Estimates, from a fitted model

Table. ML-estimated E_g [eV].
V0.95Sb0.05F5: 3.29
Rb14Fe6RuO18: 1.45
Rb2Sn3HgS8: 2.39
SrBi2Rh4S10 (P-1): 0.67
Cr2Ag3P3S12: 1.46
Sr2As0.01Sc0.99SbO6: 3.74
Ba3Al6Sn2Se16: 2.58
Rb2NaNiCl6: 1.82